{"compound": "Al₂Ga₂La₂Ba", "space_group": "R3̄m", "method": "ML-r²SCAN", "unscreened Drude plasma frequency ħω_p [eV]": 2.27}
{"compound": "Rh2MnSb", "space_group": "P21212", "method": "ML-r²SCAN", "unscreened Drude plasma frequency ħω_p [eV]": 3.69}
{"compound": "CaRhGa", "space_group": "P4/nmm", "method": "ML-r²SCAN+rVV10", "unscreened Drude plasma frequency ħω_p [eV]": 2.19}
{"compound": "YCaBa₂S₄", "space_group": "P2/m", "method": "ML-r²SCAN+rVV10", "unscreened Drude plasma frequency ħω_p [eV]": 3.36}
{"compound": "La₁₈GeAs₁₀Se₇", "space_group": "C222₁", "method": "ML-r²SCAN+rVV10", "unscreened Drude plasma frequency ħω_p [eV]": 3.33}
{"compound": "MgPt₃Ca₂", "space_group": "P4mm", "method": "ML-r²SCAN", "unscreened Drude plasma frequency ħω_p [eV]": 4.74}
{"compound": "AlAgGd", "space_group": "Imm2", "method": "ML-r²SCAN", "unscreened Drude plasma frequency ħω_p [eV]": 3.08}
{"compound": "TaScN", "space_group": "P3m1", "method": "ML-r²SCAN", "unscreened Drude plasma frequency ħω_p [eV]": 3.79}
{"compound": "Pt₃Ga₁₃V₅Sc₁₂", "space_group": "P6₃/mmc", "method": "ML-r²SCAN", "unscreened Drude plasma frequency ħω_p [eV]": 1.50}
{"compound": "Y₄NS₃", "space_group": "R3m", "method": "ML-r²SCAN", "unscreened Drude plasma frequency ħω_p [eV]": 3.03}
{"compound": "CuZrCo", "space_group": "P4/nmm", "method": "ML-r²SCAN", "unscreened Drude plasma frequency ħω_p [eV]": 3.49}
{"compound": "Ni2Si3", "space_group": "Pnma", "method": "ML-r²SCAN", "unscreened Drude plasma frequency ħω_p [eV]": 4.15}
{"compound": "Sn₄Sb₂Ga", "space_group": "R3̄m", "method": "ML-r²SCAN+rVV10", "unscreened Drude plasma frequency ħω_p [eV]": 5.85}
{"compound": "Rh₁₀Ni₆ZnTaY₁₅", "space_group": "P3̄m1", "method": "ML-r²SCAN", "unscreened Drude plasma frequency ħω_p [eV]": 3.03}
{"compound": "Tb₃Ge₃Sb", "space_group": "C2/m", "method": "ML-r²SCAN", "unscreened Drude plasma frequency ħω_p [eV]": 2.50}
{"compound": "Ca2GaSi", "space_group": "P21/m", "method": "ML-r²SCAN", "unscreened Drude plasma frequency ħω_p [eV]": 2.59}
{"compound": "Au₂Zr", "space_group": "Fd3̄m", "method": "ML-r²SCAN", "unscreened Drude plasma frequency ħω_p [eV]": 3.64}
{"compound": "La₆GaSi₆Ni₉Pd₂", "space_group": "P6̄", "method": "ML-r²SCAN", "unscreened Drude plasma frequency ħω_p [eV]": 2.60}
{"compound": "GaCu₂Y₂Si", "space_group": "P6̄m2", "method": "ML-r²SCAN", "unscreened Drude plasma frequency ħω_p [eV]": 3.75}
{"compound": "Bi₇Zn₇Mg₂₁SrSb₂", "space_group": "Pmm2", "method": "ML-r²SCAN", "unscreened Drude plasma frequency ħω_p [eV]": 2.75}
{"compound": "Sr3Ge4Si2", "space_group": "P-1", "method": "ML-r²SCAN", "unscreened Drude plasma frequency ħω_p [eV]": 2.91}
{"compound": "Pa₃CoSiNi₂", "space_group": "Fm3̄m", "method": "ML-r²SCAN", "unscreened Drude plasma frequency ħω_p [eV]": 2.15}
{"compound": "Pd₂SbTe₂", "space_group": "C2/m", "method": "ML-r²SCAN", "unscreened Drude plasma frequency ħω_p [eV]": 4.11}
{"compound": "Ca2PtZn6", "space_group": "P-3m1", "method": "ML-r²SCAN", "unscreened Drude plasma frequency ħω_p [eV]": 4.99}
{"compound": "InSc₃B₂", "space_group": "C2/c", "method": "ML-r²SCAN", "unscreened Drude plasma frequency ħω_p [eV]": 3.18}
{"compound": "Au₄Zr₄La₃", "space_group": "Immm", "method": "ML-r²SCAN", "unscreened Drude plasma frequency ħω_p [eV]": 2.56}
{"compound": "In₅Pt", "space_group": "P2₁/m", "method": "ML-r²SCAN", "unscreened Drude plasma frequency ħω_p [eV]": 5.46}
{"compound": "IZn₁₄Al", "space_group": "Amm2", "method": "ML-r²SCAN", "unscreened Drude plasma frequency ħω_p [eV]": 5.78}
{"compound": "SiU₂N₃", "space_group": "Immm", "method": "ML-r²SCAN", "unscreened Drude plasma frequency ħω_p [eV]": 1.86}
{"compound": "Pu₃ZrAs₄", "space_group": "P3m1", "method": "ML-r²SCAN", "unscreened Drude plasma frequency ħω_p [eV]": 1.49}
{"compound": "ordered ScSe₀.₂₅S₀.₇₅", "space_group": "Cmmm", "method": "ML-r²SCAN", "unscreened Drude plasma frequency ħω_p [eV]": 4.11}
{"compound": "Mg3Zn", "space_group": "Pmma", "method": "ML-r²SCAN", "unscreened Drude plasma frequency ħω_p [eV]": 6.42}